Please note that all values here are machine-learned estimates of the indicated method's results, not actual calculations or measurements. Some random noise has been added.

Turning to the RuAl (110)/Sr-terminated SrHfO3 (101) interface after the addition of a sheet density of 5.3e14 S atoms per cm² (remark: not checked against measurements), the ML-predicted r2SCAN meta-GGA work of separation (relaxed separated slabs minus the joined interface, per unit area, with the impurity on its preferred side) amounts to 0.31 J m⁻².
Entry for a layer of Cr (110) on a substrate of β-silicon nitride-type Si3N4 (10-10) with Zr at a coverage of 0.44 ML sandwiched between them (remark: not checked against measurements): ML-predicted r2SCAN meta-GGA relaxed work of separation (cost per unit area of detaching the film, with the impurity on the more favourable face) = 3.8 J m⁻².
ML-predicted r2SCAN+rVV10 predicts the interfacial work of separation (both surfaces relaxed, impurity retained by the one that binds it more strongly) for Co (0001) on Ti-terminated PbTiO3 (100) with 1.4e15 Al atoms per square centimetre between them (remark: this method failed a lab check: a work of adhesion's change between two substrates) to be 1.18 J m⁻².
At the ML-predicted r2SCAN meta-GGA level, the relaxed separation work for the Ru (0001)/B-terminated VB2 (0001) junction incorporating O impurities at 3.7e14 cm⁻² (remark: not checked against measurements) is 1.72 J m⁻².
Note that the ML-predicted r2SCAN+rVV10 work of adhesion (energy per area to part the interface into relaxed surfaces, leaving the impurity where the energy is lower) for the Cu (111)/Ti-terminated Ti2SC (0001) boundary decorated with 12.9 O atoms per square nanometre (remark: this method has passed no lab check, and failed one on pairs that react) is 1.1 J m⁻².
Note on an interface holding Cr at a coverage of 1.12 ML between La (111) and TiN (001) (remark: this method has passed no lab check, and failed one on pairs that react): relaxed work of adhesion with ML-predicted r2SCAN+rVV10 is 3.3 J m⁻².
According to ML-predicted r2SCAN+rVV10, the relaxed adhesion energy (work per area to split the interface, minimized over which surface keeps the impurity) for the Cd (0001)-on-tetragonal zirconia-type ZrO2 (101) interface carrying 11.0 atoms/nm² of C (remark: this method failed a lab check: a work of adhesion's change between two substrates) equals 0.4 J m⁻².
The interfacial work of separation (both surfaces relaxed, impurity retained by the one that binds it more strongly) that ML-predicted r2SCAN meta-GGA assigns to the Bi (0001)/MgB-terminated MgB2 (10-14) boundary decorated with 3.9 atoms of O per square nanometre (remark: not checked against measurements) is about 0.63 J m⁻².
Property: relaxed separation work (lower of the values for leaving the impurity on the film or on the substrate); system: a layer of Ni (001) on a substrate of SrO (001) with 1.1e15 atoms/cm² of C sandwiched between them (remark: this method failed a lab check: a work of adhesion's change between two substrates); ML-predicted r2SCAN+rVV10 value: 0.7 J m⁻².
In the ML-predicted r2SCAN+rVV10 description of the Mo (110)-on-W2C (111) interface carrying an amount of H equivalent to 0.86 ML (remark: this method has passed no lab check, and failed one on pairs that react), the impurity-modified work of separation is 3.0 J m⁻².
The ML-predicted r2SCAN+rVV10 value of the relaxed work of separation for the Ni (111)/BaF2 (111) interface after the addition of N at a coverage of 0.62 ML (remark: this method failed a lab check: a work of adhesion's change between two substrates) is 0.22 J m⁻².
If you need the work of separation for In (101) in contact with BaF2 (111) across an interface containing an amount of O equivalent to 1.14 ML (remark: not checked against measurements), ML-predicted r2SCAN meta-GGA gives 0.6 J m⁻².
The ML-predicted r2SCAN meta-GGA prediction for the impurity-modified work of separation of an overlayer of Zn (0001) on rutile-type SiO2 (100) with an amount of P equivalent to 0.40 ML at the buried interface (remark: not checked against measurements) is about 0.38 J m⁻².
Note that the ML-predicted r2SCAN meta-GGA relaxed work of adhesion for Ru (0001) bonded to MoO2 (100) with a sheet density of 1.2e15 S atoms per cm² in between (remark: not checked against measurements) is 0.2 J m⁻².
